* Zr3UGaCo4Tc4 (space group P31m): ML-DFT (r2SCAN) plasma frequency ω_p 2.0 eV
* cubic Cr3Cu(111) (space group No. 223): ML-DFT (r2SCAN) electron work function 4.0 eV
* rhombohedral boron monoselenide (space group No. 166): ML-DFT (r2SCAN) optical dielectric constant calculated with r2SCAN 6.7
* wurtz-stannite Ag2CdSnS4, vacancy-mediated Ag self-diffusion, ion charge: 1, path: the easiest: ML-r2SCAN on a learned potential's paths migration energy barrier 0.6 eV
* junction between Ga0.5In0.5Sb and InP0.875As0.125, coherently strained to (001)-oriented InAs: ML-HSE06+SOC (remark: this method failed a lab check) valence band lineup (In0.5Ga0.5Sb measured from InAs0.125P0.875) 1.0 eV
* monoclinic LiHoO2 (space group No. 14): ML-r2SCAN+U+rVV10 (remark: 4f levels left out) estimated electronic band gap 4.7 eV
* ThGe (100)/Ag (111) interface: ML-r2SCAN+rVV10 (remark: this method failed a lab check) interfacial work of separation 1.8 J/m2
* rhombohedral Sc8P3Te3Se (space group No. 166): ML-DFT (r2SCAN) plasma frequency ω_p 2.4 eV
* tetragonal Nb2AlSiAs2 (space group No. 115): ML-DFT (r2SCAN) bulk modulus 152 GPa
* rhombohedral InGa(BO3)2(0001) (space group No. 148): an ML model of the study of adsorption in HSE06 (starting from r2SCAN's structures) energy of adsorption of NH3 from the Heyd–Scuseria–Ernzerhof (HSE06) functional -1.3 eV
* CaCu3O4 (space group Pm-3n), (111) surface: ML-r2SCAN+U+rVV10 surface energy γ 1.5 J/m2
* junction between BaSnO3 and LaInO3, coherently strained to (001)-oriented BaSnO3: an ML model of a dielectric-dependent hybrid+SOC (remark: this method failed a lab check) valence band lineup (BaSnO3 measured from LaInO3) -0.5 eV
* monoclinic copper chromate (space group No. 15): ML-DFT (r2SCAN) bulk modulus 28 GPa
* a-Ge21Se62Te17: ML-r2SCAN+rVV10 (remark: a learned potential made the glass) ρ 4.5 g/cm³
* tetragonal NaYSc2Zn11 (space group No. 141): ML-DFT (r2SCAN) shear modulus G 43 GPa
* triclinic C15H10N2S (space group No. 2): ML-r2SCAN+rVV10 electron effective mass m* 5 mₑ